Rough figures, taken from calculations and perturbed at random.

Estimated work of separation for Au(111) deposited on CeO2(110) (remark: this method failed a lab check: a work of adhesion's change between two substrates) (approximate r²SCAN+rVV10): 0.92 J/m².
With approximate r²SCAN+rVV10, the work of separation for the Rh(110)/WC(10-10) interface is 4.27 J/m².
Approximate r²SCAN+rVV10 work of separation for the WO3(001)/Cu2ZnGeS4(001) interface: 0.83 J/m².
The approximate r²SCAN+rVV10 prediction for the work of separation of the IrO2(110)/NiSi(111) interface is 3.3 J/m².
According to approximate r²SCAN+rVV10, the work of separation for the FePt(100)/V3Ge(110) interface equals 6.60 J/m².
Note on the In4Sn3O12(01-1)/SrMg2N2(0001) interface: work of separation with approximate r²SCAN+rVV10 is 2.2 J/m².
Our approximate r²SCAN+rVV10 estimate of the work of separation for the Pt3Te4(0001)/FeNi3(110) interface is about 2.62 J/m².
The approximate r²SCAN+rVV10 value of the work of separation for the CuCrO2(11-20)/BeO(10-10) interface is about 1.37 J/m².
Property: work of separation; system: the LaSn3(110)/ZnSnP2(110) interface (remark: this method failed a lab check: work of separation); approximate r²SCAN+rVV10 value: 1.47 J/m².
